* amorphous W67Al33 oxide: ML-r2SCAN+rVV10 (remark: a learned potential made the glass) Young's modulus 44.3 GPa
* KAgZrSe3 [P21/m]: ML-r2SCAN+rVV10 mean lattice thermal conductivity with one isotope of each element at 300 K by the Boltzmann equation in r2SCAN 1.15 W/(m K)
* BaMn2P2 [I4/mmm]: ML-r2SCAN+rVV10 and HSE06 static permittivity 19.5
* Hf5Fe3SiSn2Ir6 [P21/m]: ML-r2SCAN bulk modulus 201 GPa